Machine-learning estimates, not calculations

We ran ML-HSE06 on a substitutional Lu impurity at the Hf site complexed with a vacancy on the O sublattice in polar orthorhombic HfO2 (Pca21, orthorhombic) and found that its binding energy of the complex ((Lu_Hf-V_O)^{0} from Lu_Hf^{-} + V_O^{+}, positive = bound) is 0.51 eV.